{"compound": "TaIr3/Ga2AsP(001)", "method": "ML-r²SCAN with HSE06 band edges", "remark": "this method failed a lab check", "n-type Schottky barrier height [eV]": 0.92}
{"compound": "a-La27.6Ba11.7Hf2.5O58.2", "method": "ML-r²SCAN with HSE06's shift", "remark": "a learned potential made the glass; this method failed a lab check", "predicted Tauc gap [eV]": 4.59}
{"compound": "Ti2ScSb", "space_group": "#82", "method": "ML-r2SCAN", "bulk modulus B_0 [GPa]": 92}
{"compound": "Mo2NaO4", "space_group": "#2", "system": "H interstitial defect (H(i))", "method": "ML-r²SCAN with HSE06 band edges", "remark": "further charges may be stable", "(+1/0) donor level above the valence band [eV]": 1.01}